These notes report only estimates from a machine-learned model of what the named methods would give, not calculations or measurements. Some random noise has been added.

The binding energy (positive if they attract) (between neutral defects) for Bi on Ge's site next to Fe on Ge's site in diamond-cubic Ge (Fd-3m), according to ML-predicted HSE06, is about 1.6 eV.
Note that the ML-predicted r2SCAN relaxed interfacial work of separation for a layer of CuAu(101) on a substrate of sodium fluoride (001) (rock salt structure) with 6.4e14 S atoms per square centimetre sandwiched between them (remark: not checked against measurements) is 0.01 J/m².
For interstitial Ti at an interface site in the hafnium monosilicide/SiGe(001) stack (remark: an idealized interface), ML-predicted r2SCAN gives the segregation energy per atom (most stable interface position minus a position inside the semiconductor) as -2.0 eV.
Property: relaxed work of separation (cost per unit area of detaching the film, with the impurity on the more favourable face); system: gold(001) on B-ended niobium diboride (0001) (aluminium diboride structure) with 12.0 atoms of O per square nanometre trapped beneath the film (remark: not checked against measurements); ML-predicted r2SCAN value: 0.1 J/m².
As for a strontium-on-titanium substitution paired with a manganese interstitial in anatase TiO2 (I4_1/amd, no. 141), the association energy (positive means attraction) for neutral defects with ML-predicted HSE06 comes out at 4.3 eV.
ML-predicted HSE06 binding energy (positive if they attract) (between neutral defects) for Mo_i–Be_Ge in rutile GeO2 (No. 136): 7.6 eV.
The value we adopt for the ML-predicted HSE06 interstitial detachment energy (cost of moving the added interstitial far from the cluster, all species neutral) of interstitial Al added to a vacancy with four In on neighbouring lattice sites in diamond cubic Si (Fd-3m) is about 1.7 eV.
In this work, the interfacial work of separation (both surfaces relaxed, impurity retained by the one that binds it more strongly) for the titanium nitride (001)-on-lanthanum aluminate (11-20) (rhombohedral perovskite structure) interface carrying 9.9 Cl atoms per square nanometre (remark: this method failed a lab check: a work of adhesion's change between two substrates) at the ML-predicted r²SCAN+rVV10 level is 0.45 J/m².
Result for a pair made of Al on the Si site and an interstitial Au atom in zincblende SiGe (ordered arrangement of the alloy atoms), ML-predicted HSE06 level, binding energy of the complex (isolated defects minus complex) for neutral defects: 0.92 eV.
Our ML-predicted HSE06 estimate of the binding energy of the complex for neutral pair from neutral constituents (positive if bound) for the silver-palladium pair (Ag_i–Pd_i) in diamond-cubic germanium (Fd-3m, no. 227) is 0.82 eV.
Note that the ML-predicted HSE06 total association energy (energy released when the vacancy and all dopants come together, all species neutral) for the vacancy-centred SGa2V cluster in silicon (Si) is 5.43 eV.
The value we adopt for the ML-predicted HSE06 E_b for neutral defects (positive if bound) of an interstitial F atom next to an interstitial Ru atom in diamond cubic silicon is about 1.0 eV.
The ML-predicted r2SCAN number for the work of adhesion (energy per area to part the interface into relaxed surfaces, leaving the impurity where the energy is lower) of rhodium(001) on gallium oxide (11-20) (corundum structure) with an amount of Cl equivalent to 2/3 ML between them (remark: not checked against measurements) is about 0.17 J/m².
Question: For the niobium(110)/dititanium nitride (111) (anti-rutile structure) junction incorporating a sheet density of 4.7e14 Cl atoms per cm² (remark: this method has passed no lab check, and failed one on pairs that react), what is the impurity-modified work of separation in ML-predicted r²SCAN+rVV10? Answer: 0.7 J/m².
The ML-predicted r2SCAN prediction for the interface segregation energy of Co at an interstitial site at the junction of tin (white tin) and silicon(111) (remark: an idealized interface) is -1.4 eV.
ML-predicted HSE06 predicts the binding energy of the complex (positive if bound) for neutral pair from neutral constituents for a tantalum–niobium defect pair (Ta$_{\mathrm{i}}$–Nb$_{\mathrm{i}}$) in zincblende SiGe (modeled as an ordered alloy) to be 1.2 eV.
